Estimates, from a fitted model

For each compound: ML-estimated melting point [K]; ML-estimated Debye θ [K]
Li2CdGeSe4: 1047, 230
ordered Cd0.75Hg0.25F2: 1113, 270
Ni9Co2: 1661, 460
RbCu2SbSe4: 845, 190
Rb3TbB2S2Br8: 679, 130
CuBa(AsSe3)2: 871, 180
DyLu: 1689, 180
NaCaF3: 1274, 460
GdSi2: 1760, 340
Rb3Ba3CdI11: 804, 110
Na8SnSe6: 1080, 220
Ba2AlBiSe5: 1277, 190
K0.57Cs0.43Cl: 937, 180
KCaBr3: 916, 180
Sr2Ti5N8: 1989, 540
K3NbI3Br5: 742, 120